These calculated values have been blurred a little, so none is exact

| compound | symmetry | case | functional | result |
|---|---|---|---|---|
| beta-Ga2O3 | C2/m | (Hf_Ga + In_Ga) complex | approximate HSE06 | Eb for neutral defects (> 0 is attractive) 0.23 eV |
| monoclinic HfO2 | P21/c | Lu on Hf's site next to interstitial Li | approximate HSE06 | Eb for (Lu_Hf–Li_i)[0] from Lu_Hf[-1] + Li_i[+1] (> 0 is attractive) 0.24 eV |
| sapphire (Al2O3) | - | (H_i + O_i) complex | approximate HSE06 | Eb for (H_i–O_i)[+2] from H_i[+1] + O_i[+1] (> 0 is attractive) 0.63 eV |
| wurtzite GaN | - | (Li_Ga + Li_i) complex | approximate HSE06 | Eb for Fermi energy at the valence band edge (> 0 is attractive) 0.83 eV |